Estimates from a network trained on simulations for known or invented materials (not simulated directly):

amorphous As47Ge29Te24 | ML-r²SCAN+rVV10 (remark: a learned potential made the glass) | mass density (ρ): 5.17 g/cm3
Sc6Rh2Al (Immm) | ML-DFT (r2SCAN) | unscreened plasma frequency: 1.54 eV
GaAs$_{0.3125}$Sb$_{0.6875}$/GaAs$_{0.25}$Sb$_{0.75}$, (001) orientation, at the in-plane lattice constant of GaAs | ML-HSE06 with spin–orbit coupling (remark: this method failed a lab check) | ΔE$_{c}$ (GaAs$_{0.25}$Sb$_{0.75}$ relative to GaAs$_{0.3125}$Sb$_{0.6875}$): 0.00 eV
(010) orthorhombic Zr$_{2}$CaO$_{5}$ surface (Cmcm, #63), from the bulk band edges | ML-DFT (r2SCAN) | ionization potential: 6.74 eV